# A fitted model's guesses for real and hypothetical materials (not simulated directly)

| Formula | Symmetry | Functional | Result |
|---|---|---|---|
| MgCaS2 | Pmn21 | ML-r2SCAN+rVV10 | longitudinal sound speed 6.4 km/s |
| C₁₀Ag₁₆CdN₂O₄S₄ | #2 | ML-r2SCAN+rVV10 | distance to the next valence band 0.05 eV |
| Ga₂Pd₂SrBa | #164 | ML-DFT-r2SCAN | interband ε2 (1.5 eV) 16 |
| BiPt₄Pd₂ | #12 | ML-DFT-r2SCAN | absorption of a small sphere in water (700 to 1350 nm) 3.1 μm²/μm³ |
| PbBON | #14 | ML-r2SCAN + spin-orbit coupling | r2SCAN gap with the coupling 2.5 eV |
| SnCu₃O₅ | #2 | ML-DFT-r2SCAN | largest atomic moment 0.6 μB |
| Pb₄Pt₂VNO₁₃ | #46 | ML-r2SCAN shifted to the HSE06 gap | onset of direct absorption at 10 per μm 2.7 eV |
| Sb₂Te₃ | #12 | ML-DFT-r2SCAN | states at Fermi level 0.15 per eV per atom |